compound	symmetry	functional	result
trigonal CaPdCl6	P-31c	ML-DFT-r2SCAN	hole mass (in the ab plane) 7.0 m_e
trigonal Li19Ga8Ge48	P3m1	ML-r2SCAN+rVV10	states at Fermi level 0.144 per eV per atom
monoclinic Be2Sn2As3P	C2	ML-r2SCAN+rVV10	vibrational free energy (1000 K) -313 meV/atom
rhombohedral BeMnCr2Se6	R3	ML-DFT-r2SCAN	log moment slope with log volume 0.54